Estimated by a model fitted to DFT

1. hexagonal Mo₂GaC (10-10) covered by hexagonal Zr₃Al₃C₅ (0001): surrogate r2SCAN+rVV10 work of separation W_sep 2.04 J/m2
2. cubic GaAs (110) covered by monoclinic ZrTe₃ (001): surrogate r2SCAN+rVV10 (remark: this method failed a lab check: work of separation) work of separation W_sep 0.4 J/m2
3. I41md NbP(101) on Pa-3 CuS2(110): surrogate r2SCAN+rVV10 work of separation W_sep 3.16 J/m2
4. cubic RbI (110) covered by cubic MgPd (110): surrogate r2SCAN+rVV10 (remark: this method failed a lab check: work of separation) work of separation W_sep 0.39 J/m2
5. perovskite YScO₃ (100) covered by hexagonal NbAu₂ (11-20): surrogate r2SCAN+rVV10 (remark: this method failed a lab check: work of separation) work of separation W_sep 1.72 J/m2
6. hexagonal NbAu₂ (10-10) covered by hexagonal ScTe (10-10): surrogate r2SCAN+rVV10 work of separation W_sep 1.41 J/m2
7. cubic SiGe (110) covered by cubic Mo₃Ge (110): surrogate r2SCAN+rVV10 (remark: this method failed a lab check: work of separation) work of separation W_sep 4.02 J/m2
8. cubic Sc₄C₃ (110) covered by TiSi₂ (010) [Cmcm]: surrogate r2SCAN+rVV10 (remark: this method failed a lab check: work of separation) work of separation W_sep 2.34 J/m2
9. chalcopyrite MgGeP₂ (110) covered by chalcopyrite MgGeAs₂ (110): surrogate r2SCAN+rVV10 work of separation W_sep 1.59 J/m2
10. Fm-3m Co2MnSn(110) on Fd-3m ScNi2(111): surrogate r2SCAN+rVV10 work of separation W_sep 3.8 J/m2
11. WC-type MoP (10-11) covered by hexagonal Ti (0001): surrogate r2SCAN+rVV10 work of separation W_sep 4.85 J/m2
12. tetragonal RbAlF₄ (001) covered by cubic Nb₃Ge (100): surrogate r2SCAN+rVV10 (remark: this method failed a lab check: work of separation) work of separation W_sep 0.29 J/m2